Estimated by a model fitted to DFT

According to surrogate r2SCAN+rVV10, the 3C-Ag (110)/rhombohedral Ni3S2 (21-31) interface has an ideal work of separation (W_sep) of 1.25 J/m2.